Predictions of a model fitted to DFT for real and hypothetical materials (not calculations).

W2C (010) on a LaYO3 (001) substrate | ML-r²SCAN+rVV10 (remark: this method failed a lab check) | work of interfacial separation: 2.69 J/m²
KLaTe2 (10-14) on a PdCu3 (110) substrate | ML-r²SCAN+rVV10 (remark: this method failed a lab check) | work of interfacial separation: 1.51 J/m²
Sb2S3 (101) on a SbI3 (10-11) substrate, lattice match 2 | ML-r²SCAN+rVV10 (remark: this method failed a lab check) | work of interfacial separation: 0.23 J/m²
MoSi2 (101) on a CoSi2 (110) substrate | ML-r²SCAN+rVV10 (remark: this method failed a lab check) | work of interfacial separation: 3.38 J/m²
CuAu (001) on a ScAlN2 (100) [wurtzite (11-20)] substrate | ML-r²SCAN+rVV10 (remark: this method failed a lab check) | work of interfacial separation: 2.24 J/m²
YZn (110) on an AgAlS2 (110) substrate | ML-r²SCAN+rVV10 (remark: this method failed a lab check) | work of interfacial separation: 1.94 J/m²
Ru (0001) on a CoAl (110) substrate | ML-r²SCAN+rVV10 (remark: this method failed a lab check) | work of interfacial separation: 5.05 J/m²
BaSiO3 (001) on a Ge2Sb2Te5 (0001) substrate | ML-r²SCAN+rVV10 (remark: this method failed a lab check) | work of interfacial separation: 0.28 J/m²
GaAs (110) on a NbGa3 (001) substrate | ML-r²SCAN+rVV10 (remark: this method failed a lab check) | work of interfacial separation: 1.54 J/m²
Cmc21 Ag2GeS3(110) on I-42d CuGaS2(110), fit 2 | ML-r²SCAN+rVV10 (remark: this method failed a lab check) | work of interfacial separation: 0.79 J/m²
Mg (0001) on a BaAl2O4 (0001) substrate | ML-r²SCAN+rVV10 (remark: this method failed a lab check) | work of interfacial separation: 1.13 J/m²
NbGe2 (0001) on an Ag (111) substrate | ML-r²SCAN+rVV10 (remark: this method failed a lab check) | work of interfacial separation: 2.22 J/m²
I23 Bi12SiO20(110) on Fm-3m Rb2PtCl6(110) | ML-r²SCAN+rVV10 (remark: this method failed a lab check) | work of interfacial separation: 0.26 J/m²
SrNb4O6 (001) on a Si2N2O (010) substrate, lattice match 2 | ML-r²SCAN+rVV10 (remark: this method failed a lab check) | work of interfacial separation: 1.91 J/m²
Ta3B2 (100) on a CrN (100) substrate | ML-r²SCAN+rVV10 (remark: this method failed a lab check) | work of interfacial separation: 3.57 J/m²
P63/mmc BN(0001) on P-3m1 SrZn2P2(0001), fit 2 | ML-r²SCAN+rVV10 (remark: this method failed a lab check) | work of interfacial separation: 0.40 J/m²
Fd-3m LiZn(100) on P63/mmc Co(0001) | ML-r²SCAN+rVV10 (remark: this method failed a lab check) | work of interfacial separation: 2.60 J/m²
NdZn (110) on a NdScO3 (101) substrate | ML-r²SCAN+rVV10 (remark: this method failed a lab check) | work of interfacial separation: 1.82 J/m²
HfTe3 (001) on a Cu2SnTe3 (010) substrate | ML-r²SCAN+rVV10 (remark: this method failed a lab check) | work of interfacial separation: 0.24 J/m²
MgTe2O5 (010) on a CuGaS2 (101) substrate | ML-r²SCAN+rVV10 (remark: this method failed a lab check) | work of interfacial separation: 0.64 J/m²
tetragonal PbTiO3 (100) on a ZnSe (100) substrate | ML-r²SCAN+rVV10 (remark: this method failed a lab check) | work of interfacial separation: 1.04 J/m²
TiGe2 (111) on a ZrSi (010) substrate, lattice match 2 | ML-r²SCAN+rVV10 (remark: this method failed a lab check) | work of interfacial separation: 2.14 J/m²
Si (111) on a Ca3V2O8 (201) substrate | ML-r²SCAN+rVV10 (remark: this method failed a lab check) | work of interfacial separation: 1.52 J/m²
Fm-3m Pt(110) on I4/mmm Gd2BiO2(101) | ML-r²SCAN+rVV10 (remark: this method failed a lab check) | work of interfacial separation: 2.51 J/m²
Pt (111) on a ScF3 (100) substrate | ML-r²SCAN+rVV10 (remark: this method failed a lab check) | work of interfacial separation: 0.40 J/m²
Pmc21 AlGaN2(100) [wurtzite (11-20)] on Pmn21 AgCd2GaS4(100) | ML-r²SCAN+rVV10 (remark: this method failed a lab check) | work of interfacial separation: 1.09 J/m²
Pnma YScO3(001) on Fm-3m HgF2(110) | ML-r²SCAN+rVV10 (remark: this method failed a lab check) | work of interfacial separation: 2.12 J/m²
BaTe (100) on a SrCuAs (10-12) substrate | ML-r²SCAN+rVV10 (remark: this method failed a lab check) | work of interfacial separation: 0.74 J/m²
Tl (0001) on a Cu (111) substrate | ML-r²SCAN+rVV10 (remark: this method failed a lab check) | work of interfacial separation: 1.80 J/m²
HfSi2 (021) on a CrB (010) substrate | ML-r²SCAN+rVV10 (remark: this method failed a lab check) | work of interfacial separation: 4.25 J/m²
Fd-3m HfMo2(111) on Pna21 BeSiN2(010) | ML-r²SCAN+rVV10 (remark: this method failed a lab check) | work of interfacial separation: 3.43 J/m²
LaRhO3 (100) on an AlN (10-10) substrate, lattice match 2 | ML-r²SCAN+rVV10 (remark: this method failed a lab check) | work of interfacial separation: 2.56 J/m²